Surrogate-model predictions

{"compound": "zinc-blende GaP", "system": "Cu on Ga's site next to Sc on Ga's site", "method": "ML-HSE06", "binding energy for E_F pinned at the valence band's top [eV]": 0.1}
{"compound": "cuprite (Cu2O)", "system": "Hf_Cu substitutional defect adjacent to substitutional Si on the O site", "method": "ML-predicted HSE06", "complex binding energy for total charge 0 [eV]": 0.32}
{"compound": "zinc-blende CdTe", "system": "Y_Cd-V_Te complex", "method": "ML-predicted HSE06", "binding energy for all-neutral constituents [eV]": 0.38}
{"compound": "bulk 2H-MoS2", "system": "Ta atom at an interstitial site carrying total charge +2", "method": "surrogate r2SCAN", "activation energy for migration [eV]": 1.55}
{"compound": "hexagonal La2O3", "system": "As_La-Si_La complex", "method": "surrogate HSE06", "remark": "shallow levels aren't counted", "CBM-referenced depth of ε(-1/-3) [eV]": 1}
{"compound": "monoclinic HfO2", "system": "F_O substitution next to interstitial Cu", "method": "surrogate HSE06", "binding energy for all-neutral constituents [eV]": 1.45}
{"compound": "cubic diamond (C)", "system": "zirconium in place of one carbon atom beside substitutional sulfur on the carbon sublattice", "method": "ML-predicted HSE06", "binding energy (positive if they attract) (S_C(-1) + Zr_C(0) + e⁻ → S_C–Zr_C(-2)) [eV]": 1.62}
{"compound": "α-quartz SiO2", "system": "Li interstitial directly beside substitutional Si on the O site", "method": "ML-predicted HSE06", "pair binding energy at total charge +2 [eV]": -0.27}
{"compound": "zinc-blende AlAs", "system": "N substituting As and migrating via a As vacancy with charge +1", "method": "ML-estimated HSE06", "activation energy for migration [eV]": 2.72}
{"compound": "wurtzite GaN", "system": "first-neighbour pair formed by substitutional Si on the Ga site and a vacant N site", "method": "ML-predicted HSE06", "binding energy evaluated at the valence band's top [eV]": -1.58}
{"compound": "silicon", "system": "S on the Si sublattice with Ti occupying one Si site as its nearest neighbour", "method": "ML-HSE06", "reaction energy gain for S_Si(0) + Ti_Si(0) → S_Si–Ti_Si(0) [eV]": 0.96}
{"compound": "monoclinic ZrO2", "system": "La_Zr-P_O complex", "method": "estimated HSE06", "remark": "shallow levels aren't counted", "position of the +2/+1 level above the VBM [eV]": 2.65}